Surrogate-model predictions

Mg(0001) on Ca-ended CaZrO3(010) (orthorhombic perovskite structure) / ML-estimated r2SCAN+rVV10 (remark: this method failed a lab check: a work of adhesion's change between two substrates) / separation work 0.9 J/m2
Pbcn V2C(110) on P63/mmc NbSe2(0001) / ML-estimated r2SCAN+rVV10 / ideal work of separation (W_sep) 2.8 J/m2
cubic TiRu (100)/hexagonal SrCuAs (10-10) / ML-estimated r2SCAN+rVV10 (remark: this method failed a lab check: work of separation) / ideal work of separation (W_sep) 2 J/m2
Imm2 Cu2GeTe3(121) on P42/mnm TaO2(100) / ML-estimated r2SCAN+rVV10 / ideal work of separation (W_sep) 0.9 J/m2